According to ML-r²SCAN+rVV10, body-centered tetragonal In(101)/kesterite Cu2ZnSnS4(001), lattice match 2 (remark: this method failed a lab check) has a W_sep of 1.16 J/m2.